Estimates for ideal, clean interfaces

Fm-3m Ag(110) on Cmcm ZrSi2(001); ML-estimated r2SCAN+rVV10; work per unit area to separate the interface into two free surfaces: 1.97 J m⁻²
CsICl<sub>2</sub>(11-20) grown on hexagonal GaN(10-10); ML-estimated r2SCAN+rVV10; work per unit area to separate the interface into two free surfaces: 0.41 J m⁻²
P42/mnm Ti2N(110) on C2/m Hf2Te(001); ML-estimated r2SCAN+rVV10; work per unit area to separate the interface into two free surfaces: 2.29 J m⁻²
NbB(010) grown on HfN(100); ML-estimated r2SCAN+rVV10; work per unit area to separate the interface into two free surfaces: 5.53 J m⁻²
YGe(010) grown on CuS(0001); ML-estimated r2SCAN+rVV10; work per unit area to separate the interface into two free surfaces: 2.58 J m⁻²
I4/mmm BaO2(001) on Pnma NaMgF3(101); ML-estimated r2SCAN+rVV10; work per unit area to separate the interface into two free surfaces: 1.04 J m⁻²
PtGe(001) grown on HfW<sub>2</sub>(100); ML-estimated r2SCAN+rVV10; work per unit area to separate the interface into two free surfaces: 4.36 J m⁻²
Ir(111) on TiO2-ended SrTiO3(001) (cubic perovskite structure); ML-estimated r2SCAN+rVV10 (remark: this method failed a lab check: a work of adhesion's change between two substrates); reversible work per unit area to separate the interface into two free surfaces: 1.5 J m⁻²